Estimates for ideal, clean interfaces

We ran ML-estimated r2SCAN+rVV10 on orthorhombic Ca3SiO(001) covered by cubic RhSi(110) (remark: this method failed a lab check: work of separation) and found that its interfacial work of separation is 2.12 J/m2.
We ran ML-estimated r2SCAN+rVV10 on I-42d CuAlS2(110) on I41/amd TiO2(101) and found that its interfacial work of separation is 1.27 J/m2.
We ran ML-estimated r2SCAN+rVV10 on rhombohedral PdCoO2(01-12) covered by cubic PrH2(110) and found that its interfacial work of separation is 2.3 J/m2.
We ran ML-estimated r2SCAN+rVV10 on tetragonal CsN3(112) covered by tetragonal MgF2(100) and found that its interfacial work of separation is 0.5 J/m2.
We ran ML-estimated r2SCAN+rVV10 on cubic Ge(110) covered by cubic VH2(110) (remark: this method failed a lab check: work of separation) and found that its interfacial work of separation is 2.19 J/m2.
When layered LiNbO2(0001) covered by tetragonal CuInSe2(103) is calculated with ML-estimated r2SCAN+rVV10, the interfacial work of separation is 0.87 J/m2.
We ran ML-estimated r2SCAN+rVV10 on Fm-3m Co2FeAl(110) on Fm-3m Rh2P(111) and found that its interfacial work of separation is 3.02 J/m2.
We ran ML-estimated r2SCAN+rVV10 on Fm-3m ErSb(100) on Im-3m Ir3Ge7(100) and found that its interfacial work of separation is 1.45 J/m2.
When orthorhombic KO(010) covered by tetragonal NbTe4(110) is calculated with ML-estimated r2SCAN+rVV10 (remark: this method failed a lab check: work of separation), the interfacial work of separation is 0.24 J/m2.
We ran ML-estimated r2SCAN+rVV10 on Cmcm NbB(001) on R-3c Ni3C(10-14) and found that its interfacial work of separation is 4.87 J/m2.
When rhombohedral MgAl2Se4(0001) covered by hexagonal Zn(0001) is calculated with ML-estimated r2SCAN+rVV10 (remark: this method failed a lab check: work of separation), the interfacial work of separation is 0.34 J/m2.
We ran ML-estimated r2SCAN+rVV10 on Fm-3m NbN(100) on Pm-3n Mo3Ga(100) and found that its interfacial work of separation is 3.14 J/m2.
We ran ML-estimated r2SCAN+rVV10 on tetragonal Hf3Si2(111) covered by face-centered cubic Al(100) and found that its interfacial work of separation is 3.11 J/m2.
We ran ML-estimated r2SCAN+rVV10 on Pm-3m MgAu(110) on Pm-3n V3Si(110) and found that its interfacial work of separation is 2.97 J/m2.
We ran ML-estimated r2SCAN+rVV10 on the Zn(0001)/In2O3(01−12) (corundum type) interface (remark: this method failed a lab check: a work of adhesion's change between two substrates) and found that its interfacial work of separation is 1.2 J/m2.
When Pm-3m LuPd(110) on F-43m GaP(110) is calculated with ML-estimated r2SCAN+rVV10 (remark: this method failed a lab check: work of separation), the interfacial work of separation is 1.95 J/m2.
When the Ca(111)/β-YF3-type YF3(111) interface is calculated with ML-estimated r2SCAN+rVV10 (remark: this method failed a lab check: a work of adhesion's change between two substrates), the interfacial work of separation is 0.93 J/m2.
When tetragonal BaSrTi2O6(110) [perovskite (100)] covered by hexagonal WC(10-10) is calculated with ML-estimated r2SCAN+rVV10 (remark: this method failed a lab check: work of separation), the interfacial work of separation is 1.24 J/m2.
When cubic YP(100) covered by tetragonal Cr5B3(001) is calculated with ML-estimated r2SCAN+rVV10, the interfacial work of separation is 3.49 J/m2.
We ran ML-estimated r2SCAN+rVV10 on cubic ScAl3(110) covered by 3C-Ag(100) and found that its interfacial work of separation is 2.28 J/m2.
When In(101) on Si3N4(10−10) (β-silicon nitride structure) is calculated with ML-estimated r2SCAN+rVV10 (remark: this method failed its lab check), the interfacial work of separation is 1.01 J/m2.
When P63/mmc WS2(0001) on Cmcm AgCuS(001) is calculated with ML-estimated r2SCAN+rVV10, the interfacial work of separation is 0.38 J/m2.
When Im-3m V(100) on Im-3 IrAs3(100) is calculated with ML-estimated r2SCAN+rVV10 (remark: this method failed a lab check: work of separation), the interfacial work of separation is 4.06 J/m2.
We ran ML-estimated r2SCAN+rVV10 on the Be(0001)/Si3N4(10−10) (β-silicon nitride type) interface (remark: this method failed its lab check) and found that its interfacial work of separation is 2.07 J/m2.
When MgCu2-type YPt2(110) covered by hexagonal close-packed Os(10-11) is calculated with ML-estimated r2SCAN+rVV10, the interfacial work of separation is 3.94 J/m2.
When tetragonal Cu2HgGeS4(001) covered by hexagonal Co(10-10) is calculated with ML-estimated r2SCAN+rVV10 (remark: this method failed a lab check: work of separation), the interfacial work of separation is 2.18 J/m2.
When cubic LaRu2(110) covered by rutile-type IrO2(100) is calculated with ML-estimated r2SCAN+rVV10, the interfacial work of separation is 4.44 J/m2.
We ran ML-estimated r2SCAN+rVV10 on orthorhombic Cu3Sn(100) covered by face-centered cubic Au(111) and found that its interfacial work of separation is 2.46 J/m2.
When face-centered cubic Al(100) covered by hexagonal ScTe(10-11) is calculated with ML-estimated r2SCAN+rVV10, the interfacial work of separation is 1.68 J/m2.
We ran ML-estimated r2SCAN+rVV10 on Im-3m V(110) on F-43m LiZnP(110) (remark: this method failed a lab check: work of separation) and found that its interfacial work of separation is 3.11 J/m2.
When orthorhombic Ir3Si4(100) covered by cubic LaRu2(100) is calculated with ML-estimated r2SCAN+rVV10, the interfacial work of separation is 3.99 J/m2.
We ran ML-estimated r2SCAN+rVV10 on I4/mmm Mn3Ga(001) on Pm-3n Cr3Si(110) and found that its interfacial work of separation is 4.75 J/m2.